# Neural-network predictions for known or invented materials (not calculations)

| formula | theory | remark | formation energy [eV/atom] |
|---|---|---|---|
| amorphous 44.3ZrO₂–35.9TiO₂–15Ta₂O₅–4.8Al₂O₃ (mol%) | ML-r2SCAN+rVV10 | a learned potential made the glass | -3.35 |
| amorphous 34.2Ta₂O₅–33.6GeO₂–32.2SrO (mol%) | ML-r2SCAN+rVV10 | a learned potential made the glass | -2.82 |
| amorphous Hf₀.₅₂La₀.₃₆Zn₀.₁₂O₀.₇₃N₀.₆₄₇ | ML-r2SCAN+rVV10 | a learned potential made the glass | -2.59 |
| amorphous Si12Ge22Te59Se7 | ML-r2SCAN+rVV10 | a learned potential made the glass | 0.01 |
| amorphous 56.1ZrO₂–21.2TiO₂–16.9HfO₂–5.8Y₂O₃ (mol%) | ML-r2SCAN+rVV10 | a learned potential made the glass | -3.64 |
| amorphous Co₇₅Hf₁₄Te₁₁ | ML-r2SCAN meta-GGA | a learned potential made the glass | -0.02 |
| amorphous 43HfO₂–40.7SiO₂–16.3Al₂O₃ (mol%) | ML-r2SCAN+rVV10 | a learned potential made the glass | -3.29 |
| amorphous 55.7B₂O₃–36.1SrO–8.2Al₂O₃ (mol%) | ML-r2SCAN+rVV10 | a learned potential made the glass | -2.83 |
| amorphous 29.9Al₂O₃–50.7GeO₂–19.4La₂O₃ (mol%) | ML-r2SCAN+rVV10 | a learned potential made the glass | -2.85 |
| amorphous Fe₄₁P₄₈Si₁₁ | ML-r2SCAN meta-GGA | a learned potential made the glass | -0.17 |
| amorphous 55.7Al₂O₃–21.7La₂O₃–11.3Y₂O₃–11.3HfO₂ (mol%) | ML-r2SCAN+rVV10 | a learned potential made the glass | -3.48 |
| amorphous As26Ca22Se52 | ML-r2SCAN+rVV10 | a learned potential made the glass | -0.66 |
| amorphous Al66Si27Zr7 oxide | ML-r2SCAN+rVV10 | a learned potential made the glass | -3.16 |
| amorphous Sb23Te10In12Se55 | ML-r2SCAN+rVV10 | a learned potential made the glass | -0.26 |
| amorphous Hf57Cr35Ti8 oxide | ML-r2SCAN+rVV10 | a learned potential made the glass | -3.11 |
| amorphous 51.5B₂O₃–48.5TiO₂ (mol%) | ML-r2SCAN+rVV10 | a learned potential made the glass | -2.76 |
| amorphous 80.2HfO₂–18.3ZrO₂–1.5Ta₂O₅ (mol%) | ML-r2SCAN+rVV10 | a learned potential made the glass | -3.70 |
| amorphous B62Si23Ni15 oxide | ML-r2SCAN+rVV10 | a learned potential made the glass | -2.56 |
| amorphous Si68Hf32 oxynitride with 67% N | ML-r2SCAN+rVV10 | a learned potential made the glass | -1.85 |
| amorphous Ca86Ti14 oxide | ML-r2SCAN+rVV10 | a learned potential made the glass | -3.11 |
| amorphous Al62Ge26Ga12 oxide | ML-r2SCAN+rVV10 | a learned potential made the glass | -2.63 |
| amorphous 53.7HfO₂–41.1SiO₂–5.3Al₂O₃ (mol%) | ML-r2SCAN+rVV10 | a learned potential made the glass | -3.34 |
| amorphous Si₀.₇₇W₀.₂₃O₁.₁₁₅N₀.₇₄₃ | ML-r2SCAN+rVV10 | a learned potential made the glass | -1.97 |
| amorphous Co₄₈Si₂₂Ni₂₅H₅ (2.987 g/cc) | ML-r2SCAN+rVV10 | a learned potential made the glass | 0.14 |
| amorphous Mg96W4 oxynitride with 85% N | ML-r2SCAN+rVV10 | a learned potential made the glass | -1.05 |
| amorphous Fe70P26Si4 oxide | ML-r2SCAN+rVV10 | a learned potential made the glass | -2.31 |
| amorphous Al50Sn38Ga7Ni5 oxide | ML-r2SCAN+rVV10 | a learned potential made the glass | -2.43 |
| amorphous 71.8SnO₂–20.5Al₂O₃–7.7Ta₂O₅ (mol%) | ML-r2SCAN+rVV10 | a learned potential made the glass | -2.32 |
| amorphous 89.5ZnO–5.3K₂O–5.3WO₃ (mol%) | ML-r2SCAN+rVV10 | a learned potential made the glass | -1.64 |
| amorphous Sb60Sn25N15 oxide | ML-r2SCAN+rVV10 | a learned potential made the glass | -1.51 |
| amorphous Co₈₄Ta₇Si₅P₄ | ML-r2SCAN meta-GGA | a learned potential made the glass | 0.01 |
| amorphous Bi₄₅Zr₃₇Si₁₈ | ML-r2SCAN meta-GGA | a learned potential made the glass | -0.21 |